Estimated by a model fitted to DFT

| Compound | Theory | Remark | Work of separation [J/m²] |
|---|---|---|---|
| CsN3(110)/BaS3(100) interface | ML-r2SCAN+rVV10 | - | 0.17 |
| HgIn(10-14)/SiC(110) [F-43m] interface | ML-r2SCAN+rVV10 | this method failed a lab check: work of separation | 1.66 |
| ThTe(111)/cubic ZnS(110) interface | ML-r2SCAN+rVV10 | this method failed a lab check: work of separation | 1.49 |
| V3Sn(111)/Co2AlSi2(0001) interface | ML-r2SCAN+rVV10 | - | 4.54 |
| P-3m1 Nd2O2Se(0001) on C2/c LaNbO4(110) | ML-r2SCAN+rVV10 | - | 1.08 |
| NbRh3(111)/LiPd(0001) interface | ML-r2SCAN+rVV10 | - | 3.73 |
| P6/mmm ScB2(10-11) on P-6m2 NbN(10-11) | ML-r2SCAN+rVV10 | - | 2.98 |
| Pm-3m ThRh3(100) on Fm-3m Co(111) | ML-r2SCAN+rVV10 | - | 4.15 |
| CoGe2(201)/BaSb2O6(10-11) interface | ML-r2SCAN+rVV10 | this method failed a lab check: work of separation | 1.21 |
| A15 W(111)/V3Sn(111) interface | ML-r2SCAN+rVV10 | - | 6.25 |
| Pm-3m NbRh3(111) on Fm-3m Al(111) | ML-r2SCAN+rVV10 | - | 5.04 |
| MnAl(001)/YGe(111) interface | ML-r2SCAN+rVV10 | - | 2.52 |
| ThN(100)/CaWO4(101) interface | ML-r2SCAN+rVV10 | this method failed a lab check: work of separation | 1.15 |
| La2O2Se(01-11)/InBr(010) interface | ML-r2SCAN+rVV10 | - | 0.39 |
| P6/mmm BaAg5(0001) on Pm-3m YB6(111) | ML-r2SCAN+rVV10 | - | 1.55 |
| Ti2GaN(0001)/MgS(100) interface | ML-r2SCAN+rVV10 | this method failed a lab check: work of separation | 1.87 |
| Cmce Ga(001) on P42/mnm TiO2(100) | ML-r2SCAN+rVV10 | this method failed a lab check: work of separation | 0.47 |
| K2MgH4(001)/Sb2S3(101) interface | ML-r2SCAN+rVV10 | - | 0.26 |
| TiAl(101)/B(01-12) interface | ML-r2SCAN+rVV10 | this method failed a lab check: work of separation | 3.94 |
| Fd-3m YNi2(110) on Pm-3m LaMg(110) | ML-r2SCAN+rVV10 | - | 2.86 |
| SiTe2(0001)/NaNO3(0001) interface | ML-r2SCAN+rVV10 | this method failed a lab check: work of separation | 0.14 |
| HfN(100)/GaSb(100) interface | ML-r2SCAN+rVV10 | this method failed a lab check: work of separation | 1.74 |
| P63/mmc Ru(10-11) on Cmcm BaPd(111) | ML-r2SCAN+rVV10 | - | 2.7 |
| I4/mmm ZrH2(101) on Fm-3m Pt(100) | ML-r2SCAN+rVV10 | - | 4.43 |
| Nb3Au(100)/NaF(100) interface | ML-r2SCAN+rVV10 | this method failed a lab check: work of separation | 0.79 |
| Cmcm TiSi2(010) on P21/m ZrSe3(001) | ML-r2SCAN+rVV10 | this method failed a lab check: work of separation | 1.6 |
| V3Si(110)/SrO(100) interface | ML-r2SCAN+rVV10 | this method failed a lab check: work of separation | 1.51 |
| Sr2Nb5O9(001)/InGaP2(100) [zincblende (110)] interface | ML-r2SCAN+rVV10 | this method failed a lab check: work of separation | 0.94 |
| NbIr(101)/KNdS2(10-14) interface | ML-r2SCAN+rVV10 | this method failed a lab check: work of separation | 1.33 |
| Zn(0001) on MoN(10−11) (δ-MoN structure) | ML-r2SCAN+rVV10 | this method has passed no lab check, and failed one on pairs that react | 2.16 |
| F-43m AlSb(100) on Ima2 Ba2In2O5(100) | ML-r2SCAN+rVV10 | - | 4.1 |
| CuAlS2(110)/zinc-blende BN(100) interface | ML-r2SCAN+rVV10 | - | 1.48 |